At the ML-r2SCAN with HSE06's shift level, glassy 72TiO2–22HfO2–6ZrO2 (mol%) (remark: a learned potential made the glass; this method failed a lab check) shows a predicted Tauc bandgap Eg of 4.10 eV. At the ML-r2SCAN with HSE06's shift level, glassy 67.8TiO2–19.2SiO2–9.6Y2O3–3.4Al2O3 (mol%) (remark: a learned potential made the glass; this method failed a lab check) shows a predicted Tauc bandgap Eg of 4.25 eV. According to ML-r2SCAN with HSE06's shift, glassy Si0.75B0.17Sc0.08O0.786N0.726 (remark: a learned potential made the glass; this method failed a lab check) has a predicted Tauc bandgap Eg of 4.64 eV. At the ML-r2SCAN with HSE06's shift level, glassy Si0.85Y0.15O0.609N0.877 (remark: a learned potential made the glass; this method failed a lab check) shows a predicted Tauc bandgap Eg of 4.65 eV.